A fitted model's guesses for known or invented materials (not simulated directly):

Cd6AsPI4Cl2 in C2/m / ML-r2SCAN+rVV10 / effective mass (holes) 1.01 m_0
ordered Hg0.5Zn0.5F2 in P21/c / ML-r²SCAN / effective mass (holes) 2.91 m_0
C15H10BBrF2N2 in P-1 / ML-r2SCAN+rVV10 / effective mass (holes) 5.0 m_0
TiNbCl6 in I4/mmm / ML-r2SCAN+U / effective mass (holes) 4.3 m_0
ordered In0.75Al0.25Sb in P-43m / ML-r2SCAN+rVV10 / effective mass (holes) 0.34 m_0
Li3(AsO4)2·8H2O in C2/m / ML-r2SCAN+rVV10 / effective mass (holes) 21.7 m_0
Ca2YAgAsBr5 in P-3m1 / ML-r2SCAN+rVV10 / effective mass (holes) 0.85 m_0
Mo6H3NaN8O9 in P-1 / ML-r2SCAN+rVV10 / effective mass (holes) 2.75 m_0
RbOs(BO3)2 in R-3 / ML-r²SCAN / effective mass (holes) 3.23 m_0
La2HfN2S2 in I4/mmm / ML-r²SCAN / effective mass (holes) 0.48 m_0
Hg3In2Se3S3 in P21 / ML-r2SCAN+rVV10 / effective mass (holes) 0.94 m_0
Rb2CO3 in C2/m / ML-r²SCAN / effective mass (holes) 7.5 m_0
SrCuP2O7 in P21/c / ML-r²SCAN / effective mass (holes) 17.3 m_0
Ca(N3)2·2H2O in P21/c / ML-r2SCAN+rVV10 / effective mass (holes) 6.5 m_0
RbGaS3 in P21/c / ML-r2SCAN+rVV10 / effective mass (holes) 2.41 m_0
Mg2NbN3 in Ccc2 / ML-r²SCAN / effective mass (holes) 1.53 m_0